1. ZrMoO5 [C2221], (101) surface: an ML model of the study of adsorption in HSE06+D4 (starting from r2SCAN+rVV10's structures) adsorption energy of CO by HSE06+D4 -0.7 eV
2. FeCo2Pt5 [Pbam], single Fe ↔ Pt site swap, charge: 0: ML-r2SCAN meta-GGA energy to exchange two nearby atoms 0.3 eV
3. Ba3YMnNb2Cl3O21 [P-1]: ML-r2SCANh electronic permittivity 3.2
4. Hf10ClAl3 [P-421m]: ML-r2SCAN meta-GGA shear modulus 57 GPa
5. InP0.625Sb0.375/Al0.0625Ga0.9375As0.4375P0.5625 on CdSe0.1875Te0.8125(001): ML-HSE06 + SOC (remark: this method failed a lab check) hole barrier from the first layer into the second -0.1 eV
6. WC-type MoP(10-11)/cubic PbTe(111), coincidence cell 2: ML-r2SCAN+rVV10 with HSE06 band edges (remark: this method failed a lab check) electron barrier -0.4 eV
7. La2Rh5Si4 [Fmmm]: ML-r2SCAN meta-GGA phonon-limited resistivity at 300 K 41 μΩ cm
8. LaYSiS5 [P4/nmm]: ML-HSE06 hybrid DFT estimated band gap 2.1 eV